Machine-learning estimates, not calculations

When Cl on C's site next to S on C's site in 4H-SiC (P63mc) is calculated with ML-predicted HSE06 (remark: shallow levels aren't counted), the (+4/+5) charge transition level above the VBM is 1.02 eV.

We ran estimated HSE06 on a vacancy of O next to interstitial Ni in monoclinic HfO2 (P21/c) (remark: shallow levels aren't counted) and found that its (0/+1) charge transition level above the VBM is 3.91 eV.

We ran ML-HSE06 on fluorine at the oxygen position adjacent to manganese at the zirconium position in monoclinic ZrO2 (P21/c) (remark: shallow levels aren't counted) and found that its (−2/−1) charge transition level above the VBM is 5.11 eV.